Estimates for ideal, clean interfaces

{"compound": "trigonal titanium ditelluride (0001) deposited on tetragonal zinc germanium phosphide (110)", "method": "estimated r2SCAN+rVV10", "remark": "this method failed a lab check: work of separation", "work of interfacial separation [J m⁻²]": 0.25}
{"compound": "cubic titanium carbide (100) deposited on hexagonal manganese antimonide (10-10)", "method": "estimated r2SCAN+rVV10", "work of interfacial separation [J m⁻²]": 1.3}
{"compound": "hexagonal CaIn2P2 (10-12) deposited on orthorhombic RbO (001)", "method": "estimated r2SCAN+rVV10", "work of interfacial separation [J m⁻²]": 0.42}
{"compound": "hexagonal Sc5Si3 (10-10) deposited on ilmenite-type calcium stannate (01-12)", "method": "estimated r2SCAN+rVV10", "remark": "this method failed a lab check: work of separation", "work of interfacial separation [J m⁻²]": 3.04}